Approximate values from a learned model for possibly hypothetical materials (not calculations).

GaAs/GaSb, coherently strained to (001)-oriented InAs by ML-HSE06+SOC (remark: this method failed a lab check) → hole barrier from the first layer into the second -0.27 eV